Estimated by a model fitted to DFT

Calculations on Pn-3m Cu2O (110) on an I-43m Li3NbO4 (110) substrate with ML-predicted r²SCAN+rVV10 yield a work of separation of 1.39 J/m2.
Calculations on P4/mmm TiAl (101) on a P42/mnm IrO2 (110) substrate with ML-predicted r²SCAN+rVV10 yield a work of separation of 4.69 J/m2.